Machine-learning estimates, not calculations

Task: estimate the ML-predicted HSE06 result for the 1NN complex of Cu at an interstitial site with an extra Cu atom between lattice sites in monoclinic HfO2.
Answer: binding energy (positive if they attract) (Cu_i(-1) + Cu_i(+1) → Cu_i–Cu_i(0)) 1.02 eV

Task: estimate the surrogate HSE06 result for a nearest-neighbor pair of P in place of one Al atom and La on the Al site in α-Al2O3.
Answer: binding energy (attraction positive) for La_Al(+1) + P_Al(+2) → La_Al–P_Al(+3) -0.14 eV

Task: estimate the ML-predicted HSE06 result for N on O's site next to interstitial Mn in bixbyite In2O3 (Ia-3) (remark: shallow levels aren't counted).
Answer: E(+1/0) − E_VBM 2.48 eV

Q: What does surrogate HSE06 give for a complex of a Mg_Cd substitution and a nitrogen atom at an interstitial site in zinc-blende CdTe?
A: The binding energy evaluated at mid-gap is 0.29 eV.